Learned estimates of DFT results (not simulated directly).

Crystal & Space group & System & Method & Remark & Result \\
\hline
MoVF$_{6}$ & R$\bar{3}$ & temp. 300 K & ML-r2SCAN+U & - & heat-capacity-weighted mean anharmonic linewidth relative to frequency (%) 2.17 \\
Si$_{3}$Sb$_{4}$ & P$\bar{4}$3m & - & ML-r2SCAN meta-GGA & - & predicted dE_g^dir/d ln V 1.63 eV \\
Sc3Gd5O12 & I212121 & - & ML-r2SCAN and HSE06 & - & unsigned hydrostatic piezo coefficient d$_{h}$ 0.04 pC/N \\
Fm$\bar{3}$m Cu(100) on a Fm$\bar{3}$m Li$_{2}$Se(111) substrate, coincidence cell 2 & - & - & ML-r2SCAN+rVV10 with HSE06 band edges & this method failed a lab check & Schottky barrier Φ$_{p}$ 2.27 eV \\
K$_{8}$Ga$_{5}$H$_{15}$ & Fd$\bar{3}$ & - & ML-r2SCAN with spin–orbit coupling & - & k-linear spin-splitting coefficient of the valence band 0.0000 eV Å \\
LaGaGe3 & I4mm & - & ML-r2SCAN meta-GGA & - & Debye temperature from the mean phonon frequency 246 K \\
Sr4CuSn8 & Pmm2 & - & ML-r2SCAN meta-GGA & - & elastic stiffness constant C$_{33}$ 63 GPa \\
V$_{2}$C–InP(110) interface & - & - & ML-r2SCAN with HSE06 band edges & this method failed a lab check & Schottky barrier Φ$_{p}$ 1.06 eV \\
ordered Ga$_{0.2}$Al$_{0.8}$N & Cmc2$_{1}$ & - & ML-r2SCAN meta-GGA & - & splitting between the lowest and second-lowest conduction bands 1.01 eV \\
Gd$_{3}$P$_{7}$ & Cmmm & - & ML-r2SCAN meta-GGA & - & magnetic moment per atom 0.000 μB/atom \\
HfTiBi & P2$_{1}$ & - & ML-r2SCAN meta-GGA & - & density of states at the Fermi level with spin-orbit coupling 0.496 per eV per atom \\
Ba$_{2}$MgPd$_{4}$As$_{3}$ & P$\bar{4}$m2 & - & ML-r2SCAN meta-GGA & - & reflectance at a wavelength of 633 nm 48.9 % \\
P4mm BaTiO$_{3}$(100) grown on P4/nmm CaHI(001) & - & - & ML-r2SCAN+rVV10 with HSE06 band edges & - & conduction band offset of the film with respect to the substrate -0.55 eV \\
Y8PtZn2 & C2/m & - & ML-r2SCAN meta-GGA & - & imaginary part of the dielectric constant due to interband transitions at 1.25 eV 29.6 \\
Ca$_{2}$Ni$_{3}$PtSn$_{4}$ & P$\bar{4}$m2 & - & ML-r2SCAN meta-GGA & - & plasmonic quality factor −ε$_{1}$/ε$_{2}$ at 633 nm 0.62 \\
ScHf6Zn2 & C2/m & - & ML-r2SCAN meta-GGA & - & worst-axis resistivity scaling figure of merit ρ$_{0}$ × λ 33.2 ×10⁻¹⁶ Ω m² \\
Sr3CaZn4Se4O4 & P1 & - & ML-r2SCAN meta-GGA & - & first-order pressure coefficient of the electronic gap 57 meV/GPa \\
YNbCu$_{6}$ & Pmm2 & - & ML-r2SCAN meta-GGA & - & reflectance at a wavelength of 633 nm 55.4 % \\
Fe$_{3}$Si$_{2}$GePb$_{3}$O$_{12}$ & P2$_{1}$2$_{1}$2$_{1}$ & - & ML-r2SCAN meta-GGA & - & ν of the strongest IR band 898 cm-1 \\
Sb$_{2}$S$_{3}$ & P$\bar{1}$ & - & ML-r2SCAN+rVV10 and r2SCAN & - & binding energy of the hole polaron 41 meV \\
V$_{3}$Cr$_{3}$Ge$_{2}$ & R32 & - & ML-r2SCAN meta-GGA & - & cohesive energy per atom 4.15 eV/atom \\
HgGa$_{2}$Te$_{4}$ & P$\bar{4}$2m & temp. 300 K & ML-r2SCAN+rVV10 & - & median mean free path of heat-carrying phonons 32.4 nm \\
CaCrMnP2 & P42/mmc & - & ML-r2SCAN meta-GGA & - & largest principal value of ω$_{p}$ 2.55 eV \\
CuGaMoO$_{5}$ & P2$_{1}$/c & - & ML-r2SCAN meta-GGA & - & cohesive energy per atom 5.07 eV/atom \\